Neural-network predictions for known or invented materials.

ZrBiBaCs$_{3}$Te$_{3}$ in P2$_{1}$/c, monoclinic, (100) surface | ML-r2SCAN | ionization energy 3.2 eV
stack with a mixed oxide of germanium (50%) and yttrium (50%) between amorphous SiO$_{2}$ and amorphous HfO$_{2}$ at a coverage of 3.6×10¹⁴ cations/cm² | ML-r2SCAN (remark: a learned potential made the glass; this method failed a lab check; the HfO2 is largely crystalline) | threshold shift -0.19 V
Si$_{0.52}$Al$_{0.39}$La$_{0.09}$O$_{1.392}$N$_{0.246}$ glass | ML-HSE06 (remark: a learned potential made the glass) | predicted gap with tail states 4.7 eV
ZrMg$_{2}$PrSr in I4$_{1}$md, tetragonal, (103) surface | ML-r2SCAN | surface energy 0.8 J/m2
TiCuP$_{2}$S$_{6}$ in P2/c, monoclinic, paired Cu-on-Ti and Ti-on-Cu antisites, charge: 0 | ML-r²SCAN+rVV10 | energy to exchange two nearby atoms 1.2 eV
MgCN2 in R-3m, Ni on Mg's site | ML-DD-RSH-CAM (remark: further charges may be stable) | transition level above valence band (0/-1) 4.5 eV
Rh$_{6}$CuMn$_{3}$Ta$_{3}$C in Fd$\bar{3}$m, cubic | ML-r2SCAN (remark: without LO-TO splitting) | highest zone-center phonon frequency 532 cm-1
Be$_{4}$ZnTe$_{5}$ in I$\bar{4}$m2, tetragonal | ML-r²SCAN and r²SCAN+rVV10 | electronic permittivity 7.1
Ta$_{4}$Ti$_{7}$ in P6$_{3}$/mmc, hexagonal | ML-r2SCAN | predicted band gap 0.0 eV
BiCuS$_{2}$(100) [Pnma] on NaErS$_{2}$(10$\bar{1}$4) [R$\bar{3}$m] | ML-r²SCAN+rVV10 with HSE06 band edges (remark: 4f levels left out) | valence offset (film less substrate) 1.0 eV
amorphous Ge26In15Sb10Se49 | ML-r²SCAN+rVV10 (remark: a learned potential made the glass) | density 5.2 g/cm³
Pd$_{34}$Fe$_{3}$Al$_{3}$Ti$_{4}$Zr$_{2}$ in P4/mmm, tetragonal | ML-r2SCAN | formation energy -0.6 eV/atom